Estimated by a model fitted to DFT

| Compound | Symmetry | Case | Method | Remark | Result |
|---|---|---|---|---|---|
| wurtzite AlN | #186 | As(N)–Te(N) | ML-estimated hybrid DFT (HSE06) | shallow levels aren't counted | ε(+4/+3) − Ev 0.02 eV |
| 4H-SiC | #186 | Cl(C)–Se(C) | surrogate hybrid DFT (HSE06) | shallow levels aren't counted | ε(0/-1) − Ev 2.94 eV |
| diamond cubic Si | Fd-3m | P on Si's site next to Pd on Si's site | ML-hybrid DFT (HSE06) | shallow levels aren't counted | ε(+1/0) − Ev 0.55 eV |
| molybdenite (MoS2) | #194 | P(S)–Y(Mo) | ML-estimated hybrid DFT (HSE06) | shallow levels aren't counted | ε(-2/-3) − Ev 1.13 eV |
| wurtzite GaN | #186 | Na(Ga)–Te(N) | surrogate hybrid DFT (HSE06) | shallow levels aren't counted | ε(+3/+2) − Ev 0.46 eV |
| CaF2 | #225 | Zr(Ca)–Cr(i) | ML-hybrid DFT (HSE06) | shallow levels aren't counted | ε(+2/+1) − Ev 6.56 eV |
| m-ZrO2 | - | Ba(Zr)–Y(Zr) | ML-hybrid DFT (HSE06) | shallow levels aren't counted | ε(0/-1) − Ev 0.82 eV |
| A-type La2O3 | - | As(La)–Fe(La) | surrogate hybrid DFT (HSE06) | shallow levels aren't counted | ε(+1/0) − Ev 2.61 eV |